yeah La4Ga3Sb7 has an ML-estimated Debye temperature Θ_D of 270 K